Ru (0001)/RbTbSe₂ (0001) interface
functional: ML-r2SCAN+rVV10 with HSE06 band edges
remark: this method failed a lab check; 4f levels left out
Schottky barrier to the conduction band: 2.58 eV

amorphous germanium-tellurium-selenium (22 at.% Ge, 20 at.% Te and 58 at.% Se)
functional: ML-r2SCAN with HSE06's shift
remark: a learned potential made the glass; this method failed a lab check
predicted Tauc-plot optical bandgap: 1.32 eV

SiGa (P4/mmm)
functional: ML-r2SCAN
remark: without LO-TO splitting
highest phonon wavenumber at q = 0 (without LO–TO splitting): 354 cm⁻¹

film of RbTbS₂ (0001) on NiAl (110)
functional: ML-r2SCAN+rVV10
remark: this method failed a lab check
work of separation: 0.33 J m-2

AlAs0.625Sb0.375/AlAs0.25Sb0.75 on InP(001)
functional: ML-HSE06 + SOC
remark: this method failed a lab check
CBM of the second layer relative to the first layer: 0.09 eV

In0.5Ga0.5Sb/In0.875Ga0.125As on InAs(001)
functional: ML-HSE06 + SOC
remark: this method failed a lab check
CBM of the second layer relative to the first layer: -0.80 eV

amorphous In₁₆.₂Sn₁₃.₃Si₆.₅O₆₄
functional: ML-r2SCAN+rVV10
remark: a learned potential made the glass
Young modulus: 105 GPa

Li₂Pb₃TiS₆ (C2/m)
functional: ML-HSE06
predicted band gap: 1.23 eV